| Formula | Symmetry | Method | Result |
|---|---|---|---|
| CrNi2O6 | P-1 | ML-r2SCAN+U shifted to the HSE06 gap | static refractive index n(0) 2.59 |
| Hf3NiGa2Y3 | P-62m | ML-r2SCAN | lightness in the CIE L*a*b* color space 75.0 |
| niobium subcarbide (Nb2C) | P-31m | ML-r2SCAN | ε′(633 nm) 5.7 |
| Y8GeAg3Te4 | R-3m | ML-r2SCAN+rVV10 | imaginary part of the interband dielectric function at 1 eV 19.2 |